Machine-learning estimates, not calculations

Crystal  Symmetry  Case  Method  Remark  Result
polar orthorhombic HfO2  -  Cd_Hf-Ta_Hf pair  ML-estimated HSE06  -  energy released by the reaction Cd_Hf(-2) + Ta_Hf(-5) → Cd_Hf–Ta_Hf(-7) -1.18 eV
sapphire (Al2O3)  -  C-on-Al substitution with Si at a site normally held by O as its nearest neighbour  estimated HSE06  -  pair binding energy for a Fermi level at mid-gap 4.25 eV
wurtzite AlN  -  complex of silicon in place of one nitrogen atom and zinc in place of one aluminum atom  surrogate HSE06  -  stabilization energy of the pair in Si_N(-1) + Zn_Al(-1) → Si_N–Zn_Al(-2) -0.35 eV
zinc-blende GaP  F-43m  interstitial Cl next to interstitial O  estimated HSE06  shallow levels aren't counted  +1/-1 level relative to the VBM 1.16 eV
4H-SiC  -  palladium in place of one silicon atom next to silicon at a carbon site  surrogate HSE06  -  pair binding energy (Pd_Si(0) + Si_C(+1) → Pd_Si–Si_C(+1)) 1.9 eV
diamond cubic Si  Fd-3m  complex of C on the Si site and interstitial Co  ML-estimated HSE06  -  complex binding energy for total charge +1 -0.11 eV
monoclinic ZrO2  -  K on the Zr site next to Y on the Zr site  surrogate HSE06  -  pair binding energy at total charge +1 0.51 eV
α-quartz SiO2  -  Y on the Si sublattice as a nearest neighbour of the V_O defect  ML-estimated HSE06  -  binding energy (positive if they attract) (Y_Si(-1) + v_O(0) → Y_Si–v_O(-1)) 0.88 eV
wurtzite GaN  -  1NN complex of an interstitial Cr atom with Fe occupying one Ga site  surrogate HSE06  -  Fermi-level-dependent binding energy at mid-gap 0.97 eV
C  Fd-3m  nearest-neighbor pair of O replacing a C atom and I replacing a C atom  ML-predicted HSE06  shallow levels aren't counted  ε(+2/+1) above the valence band maximum 1.26 eV
Ge  Fd-3m  interstitially diffusing Ru in the 0 charge state, diamond-cubic  surrogate r2SCAN  -  migration energy 0.71 eV
cubic In2O3  -  interstitial nickel beside interstitial chromium  surrogate HSE06  -  association energy for Cr_i(0) + Ni_i(0) → Cr_i–Ni_i(0) 0.48 eV
HfZrO4  Pc  K occupying one Zr site immediately neighbouring substitutional Ta on the Zr site, an ordered alloy  ML-predicted HSE06  shallow levels aren't counted  transition level below conduction band (-4/-6) 0 eV
GaAs  -  O_i^0, zinc-blende  estimated HSE06  -  long-range migration barrier 2.05 eV
2H-MoS2  P63/mmc  Li_Mo substitutional defect directly beside the Ge-on-Mo substitution  surrogate HSE06  -  charge-neutral pair binding energy 0.71 eV
β-Ga2O3  -  complex of the Li_i defect and a single In atom replacing Ga at nearest-neighbour separation  surrogate HSE06  -  binding energy with the Fermi level at the host's own trapped hole's level 0.03 eV